Learned estimates of DFT results for real and hypothetical materials

ML-r2SCAN with HSE06 band edges run on orthorhombic strontium zinc oxide Sr2ZnO3 in Pnma, no. 62, Li dopant on a Zn site (LiZn), growth conditions giving the lowest defect formation energy (remark: further charges may be stable) finished: defect formation energy at mid-gap = -0.32 eV
an ML model of the study of a defect (r2SCAN, against HSE06's band edges, with one trapped carrier's self-interaction removed) run on orthorhombic LaO3Sb in Pnma, no. 62, F dopant on an O site (FO) (remark: further charges may be stable) finished: E_f(defect) at EF = (EV + EC)/2 for the most favorable chemical potentials = 0.75 eV
an ML model of the study of a defect (r2SCAN+rVV10, against HSE06's band edges) run on orthorhombic AsS6Sb3 in Pmc2_1, no. 26, Mg dopant on an As site (MgAs) (remark: further charges may be stable) finished: E_f(defect) at EF = (EV + EC)/2 for the most favorable chemical potentials = 0.41 eV
ML-r2SCAN with HSE06 band edges run on triclinic potassium actinium niobium oxide K3Ac2Nb3O12 in P1, no. 1, K-on-Nb antisite (KNb), growth conditions giving the lowest defect formation energy (remark: further charges may be stable) finished: defect formation energy at mid-gap = 2.75 eV
ML-r2SCAN with HSE06 band edges run on monoclinic gallium yttrium nitride Ga3YN4 in Pm, no. 6, Y-on-Ga antisite (YGa), growth conditions giving the lowest defect formation energy (remark: further charges may be stable) finished: defect formation energy at mid-gap = 0.76 eV
ML-r2SCAN with HSE06 band edges run on hexagonal lithium indium nitride LiInN in P-6m2, no. 187, In interstitial (In_i), growth conditions giving the lowest defect formation energy (remark: further charges may be stable) finished: defect formation energy at mid-gap = 3.95 eV
ML-r2SCAN with HSE06 band edges run on rhombohedral lithium magnesium oxide Li2Mg2O3 in R-3m, no. 166, O-on-Mg antisite (OMg), growth conditions giving the lowest defect formation energy (remark: further charges may be stable) finished: defect formation energy at mid-gap = 3.11 eV
ML-r2SCAN+rVV10 with HSE06 band edges run on tetragonal silver mercury aluminum telluride AgHg2AlTe4 in I-42m, no. 121, Pd dopant on an Al site (PdAl), growth conditions giving the lowest defect formation energy (remark: further charges may be stable) finished: defect formation energy at mid-gap = 1.44 eV
ML-r2SCAN with HSE06 band edges run on low-BaO5Si2, K dopant on a Ba site (KBa), growth conditions giving the lowest defect formation energy (remark: further charges may be stable) finished: defect formation energy at mid-gap = 0.06 eV
an ML model of the study of a defect (r2SCAN+rVV10, against HSE06's band edges) run on rhombohedral cadmium tin telluride CdSnTe2 in R3m, no. 160, Co interstitial defect (Co_i) (remark: further charges may be stable) finished: E_f(defect) at EF = (EV + EC)/2 for the most favorable chemical potentials = 1.63 eV
ML-r2SCAN with HSE06 band edges run on CdS2 in Pa-3, interstitial Cl, in the growth that favours it most (remark: further charges may be stable) finished: defect formation energy at mid-gap = 1.37 eV
ML-r2SCAN+rVV10 with HSE06 band edges run on In3GaAs4 in P-43m, interstitial In, in the growth that favours it most (remark: further charges may be stable) finished: defect formation energy at mid-gap = 1.98 eV
an ML model of the study of a defect (r2SCAN, against HSE06's band edges) run on Na2BaTe2 in P-3m1, I on Te's site (remark: further charges may be stable) finished: E_f(defect) at EF = (EV + EC)/2 for the most favorable chemical potentials = -0.51 eV
ML-r2SCAN with HSE06 band edges run on rhombohedral F2OSeY2 in R-3m, no. 166, vacant F site (VF), growth conditions giving the lowest defect formation energy (remark: further charges may be stable) finished: defect formation energy at mid-gap = -0.15 eV
ML-r2SCAN with HSE06 band edges run on Sr2In2O5 in C2/m, Ho on Sr's site, in the growth that favours it most (remark: further charges may be stable) finished: defect formation energy at mid-gap = -0.64 eV
ML-r2SCAN with HSE06 band edges run on cubic barium gallium niobium oxide Ba2GaNbO6 in Fm-3m, no. 225, F dopant on an O site (FO), growth conditions giving the lowest defect formation energy (remark: further charges may be stable) finished: defect formation energy at mid-gap = -0.06 eV
ML-r2SCAN with HSE06 band edges run on tetragonal Ca2S4SeZn3 in I-4m2, no. 119, Ca-on-Zn antisite (CaZn), growth conditions giving the lowest defect formation energy (remark: further charges may be stable) finished: defect formation energy at mid-gap = 0.70 eV
ML-r2SCAN+rVV10 with HSE06 band edges run on AgCd2InS4 in I-42m, Mg on Ag's site, in the growth that favours it most (remark: further charges may be stable) finished: defect formation energy at mid-gap = -0.01 eV
ML-r2SCAN with HSE06 band edges run on orthorhombic H3O3ScY2 in Imm2, no. 44, Cr dopant on an Y site (CrY), growth conditions giving the lowest defect formation energy (remark: further charges may be stable) finished: defect formation energy at mid-gap = 2.31 eV
ML-r2SCAN with HSE06 band edges run on Y2O3 in Ia-3, Hf on Y's site, in the growth that favours it most (remark: further charges may be stable) finished: defect formation energy at mid-gap = -1.61 eV
ML-r2SCAN+rVV10 with HSE06 band edges run on tetragonal cadmium zinc telluride CdZnTe2 in I-42d, no. 122, Al dopant on a Zn site (AlZn), growth conditions giving the lowest defect formation energy (remark: further charges may be stable) finished: defect formation energy at mid-gap = 0.02 eV
ML-r2SCAN+rVV10 with HSE06 band edges run on rhombohedral Se2Te in R-3m, no. 166, H interstitial defect (H_i), growth conditions giving the lowest defect formation energy (remark: further charges may be stable) finished: defect formation energy at mid-gap = 0.84 eV
ML-r2SCAN with HSE06 band edges run on orthorhombic yttrium zinc oxide Y2ZnO4 in Pnma, no. 62, Y-on-Zn antisite (YZn), growth conditions giving the lowest defect formation energy (remark: further charges may be stable) finished: defect formation energy at mid-gap = 0.73 eV
ML-r2SCAN+rVV10 with HSE06 band edges run on rhombohedral As4CdIn4S in R3m, no. 160, H interstitial defect (H_i), growth conditions giving the lowest defect formation energy (remark: further charges may be stable) finished: defect formation energy at mid-gap = 1.25 eV